Machine-learning estimates, not calculations

## α-quartz SiO2, N atom at an interstitial site next to a N atom at an interstitial site
estimated HSE06 results
remark: shallow levels aren't counted
thermodynamic 0/-2 level above the valence band: 5.56 eV

## wurtzite AlN, Na substituting for Al and a single C atom replacing N side by side
estimated HSE06 results
remark: shallow levels aren't counted
position of the -2/-3 level above the VBM: 4.01 eV

## ferroelectric orthorhombic HfO2, substitutional Cu on the Hf site immediately neighbouring interstitial F
ML-HSE06 results
remark: shallow levels aren't counted
energy of the +1/0 transition above the valence band top: 0.47 eV

## zinc-blende GaAs (space group F-43m), nearest-neighbour pair of P occupying one Ga site and In substituting for Ga
ML-HSE06 results
remark: shallow levels aren't counted
thermodynamic +2/+1 level above the valence band: 0.82 eV

## 4H-SiC, nearest-neighbor pair of substitutional Mg on the Si sublattice and As substituting for Si
ML-HSE06 results
remark: shallow levels aren't counted
+1/0 thermodynamic level (from VBM): 0.31 eV

## diamond cubic Si (space group Fd-3m), complex of the Cu interstitial and Mn at an interstitial site at nearest-neighbour separation
estimated HSE06 results
remark: shallow levels aren't counted
+2/+1 level relative to the VBM: 0.52 eV

## HfZrO4 (space group Pc), vacancy of O next to interstitial Cr, an ordered alloy
surrogate HSE06 results
remark: shallow levels aren't counted
0/-1 level relative to the VBM: 4.83 eV